Predictions of a model fitted to DFT

## Mg2BiMoO6 (C2/m)
ML-HSE06 results
estimated energy gap: 1.71 eV

## Mg2 N1 Pb1 (P-3m1, trigonal), (0001) surface plane
an ML model of the study of adsorption in HSE06+D4 (starting from r2SCAN's structures) results
S adsorption energy (HSE06+D4): -1.06 eV

## interface between YIr and 4H-SiC(0001)
ML-r2SCAN with HSE06 band edges results
remark: this method failed a lab check
electron barrier height: 1.34 eV

## OsSbTe (P2<sub>1</sub>/c), Te vacancy (V<sub>Te</sub>) diffusion, ion charge: 1, path: the easiest
ML-r2SCAN+rVV10 on a learned potential's paths results
E<sub>m</sub>: 2.55 eV

## Ge<sub>0.03125</sub>Si<sub>0.96875</sub>/CdSe heterojunction grown on Ge<sub>0.875</sub>Sn<sub>0.125</sub>(001)
ML-HSE06+SOC results
remark: this method failed a lab check
valence-band edge of the first layer above that of the second layer: 0.70 eV

## PbTa2O6 (P-31m)
ML-r²SCAN results
hole mass: 0.59 m_0

## Cmcm Hf3AlN(001) on Fm-3m Mg2Sn(111)
ML-r2SCAN+rVV10 results
remark: this method failed a lab check
work of separation: 1.58 J/m^2

## Ra<sub>8</sub>Pd<sub>23</sub>TaO<sub>32</sub> (Imm2)
ML-r²SCAN results
modulus of elasticity in shear: 57 GPa

## Mg2HfZr9 (P4/mmm)
ML-r²SCAN results
estimated energy gap: 0.00 eV

## Hf1 K2 Sn1 Te4 (P2/c, monoclinic)
ML-r2SCAN+rVV10 results
bulk elastic modulus: 31.9 GPa

## β-Ga<sub>1.75</sub>In<sub>0.25</sub>O<sub>3</sub>/β-Ga<sub>0.5</sub>Al<sub>1.5</sub>O<sub>3</sub> heterojunction grown on β-Ga<sub>2</sub>O<sub>3</sub>(001)
an ML model of a dielectric-dependent hybrid+SOC results
remark: this method failed a lab check
conduction-band edge of the second layer above that of the first layer: 1.42 eV

## Co(0001) on TiO2(110) (rutile structure)
ML-r2SCAN+rVV10 with HSE06 band edges results
electron barrier height: 0.46 eV

## SiBZrON glass (23.6 at.% Si, 9.4 at.% B, 6.3 at.% Zr, 34 at.% O and 26.7 at.% N)
ML-r2SCAN+rVV10 results
remark: a learned potential made the glass
formation energy per atom: -2.08 eV/atom

## YbSc<sub>2</sub>O<sub>4</sub>Cl (P4/mmm), (111)-oriented surface, from the bulk band edges
ML-r²SCAN results
VBM depth below vacuum: 6.13 eV

## Ba<sub>4</sub>Ge<sub>3</sub>O<sub>10</sub> (Pc)
ML-DD-r2SCANH with spin-orbit coupling results
estimated energy gap: 6.91 eV

## AlIn<sub>2</sub>P<sub>3</sub> (Pc), temperature: 300
ML-r2SCAN+rVV10 results
isotopically pure average lattice thermal conductivity at 300 K (r2SCAN, BTE): 30.3 W m-1 K-1

## I in the Ir matrix (T = 750 K)
ML-r²SCAN results
GB segregation free energy: -1.77 eV

## Sr<sub>2</sub>In<sub>2</sub>S<sub>5</sub> (C2/m)
ML-r2SCAN+rVV10 results
formation enthalpy: -1.50 eV/atom

## CoSc<sub>6</sub>Br<sub>10</sub> (P-1), (001)-oriented surface
ML-r2SCAN+rVV10 results
VBM depth below vacuum: 4.18 eV

## Ho1 In1 N2 (P-3m1, trigonal)
ML-r2SCAN+rVV10 results
remark: 4f levels left out
estimated energy gap: 0.98 eV

## lanthanum aluminum silicon oxide glass (Al/(La+Al+Si) = 0.19, Si/(La+Al+Si) = 0.15)
ML-HSE06 results
remark: a learned potential made the glass
estimated E<sub>g</sub> including tail states: 5.21 eV

## KNb<sub>0.25</sub>Ta<sub>0.75</sub>O<sub>3</sub>/PbHfO<sub>3</sub> heterojunction grown on AgNbO<sub>3</sub>(001)
an ML model of a dielectric-dependent hybrid+SOC results
remark: this method failed a lab check
valence-band edge of the first layer above that of the second layer: -0.98 eV

## Y<sub>5</sub>Ru<sub>2</sub>O<sub>12</sub> (C2/m)
ML-r²SCAN results
electron band mass: 11.8 m_0

## BaNdMn<sub>2</sub>O<sub>5</sub> (P4/mmm)
ML-r2SCAN+U results
formation enthalpy: -2.77 eV/atom

## Li<sub>4</sub>ScTa<sub>4</sub>Fe<sub>5</sub>Ni<sub>3</sub> (P4/nmm)
ML-r²SCAN results
modulus of elasticity in shear: 50 GPa

## CaF<sub>2</sub>(111) covered by Nb<sub>3</sub>Ge(100)
ML-r2SCAN+rVV10 results
remark: this method failed a lab check
work of separation: 0.78 J/m^2

## BaSnRuO<sub>5</sub> (Pbam), (010)-oriented surface
ML-r2SCAN+rVV10 results
surface energy γ: 1.15 J/m^2

## NiHfO<sub>3</sub> (C2/c)
ML-r²SCAN results
formation enthalpy: -2.68 eV/atom

## Li3CrV2Se6 (C2/m)
ML-r²SCAN results
estimated energy gap: 0.00 eV

## Cu<sub>2</sub>HgSiS<sub>4</sub>(010) covered by WC(10-10)
ML-r2SCAN+rVV10 results
remark: this method failed a lab check
work of separation: 0.84 J/m^2

## Ni<sub>3</sub>Gd<sub>2</sub>Sb<sub>2</sub> (C2/m)
ML-r²SCAN results
modulus of elasticity in shear: 38.8 GPa

## Sr<sub>6</sub>SeTe<sub>5</sub> (F222), Se monovacancy, in the growth that favours it most
ML-r2SCAN+rVV10 with HSE06 band edges results
remark: further charges may be stable
defect formation energy with E<sub>F</sub> halfway between the VBM and CBM: -0.27 eV